At the ML-DFT (r2SCAN) level, a neutral Co vacancy in La5CoSi2 in Pbam (Co-rich) shows an E<sub>form</sub> of 0.6 eV.
At the ML-DFT (r2SCAN) level, a neutral Va<sub>C</sub> center in scandium tantalum carbide Sc<sub>2</sub>TaC<sub>3</sub> in Pnma (C-rich) shows an E<sub>form</sub> of -0.2 eV.